Machine-learning estimates, not calculations

ML-estimated HSE06 hybrid DFT predicts that lithium replacing aluminum next to rhenium replacing aluminum (Li$_{\mathrm{Al}}$–Re$_{\mathrm{Al}}$) in AlN (aluminum nitride) (remark: shallow levels aren't counted) has a transition level below conduction band (-1/-2) of 1.21 eV.